Compound  Symmetry  System  Method  Remark  Result
Sc2O3  #206  N-on-O substitution (N_O)  ML-DFT-HSE06  further charges may be stable  transition level above valence band (0/-1) 2.19 eV
CaGe2Br6(0 1 0)  #12  -  ML-r2SCAN+rVV10  -  surface energy 0.21 J/m²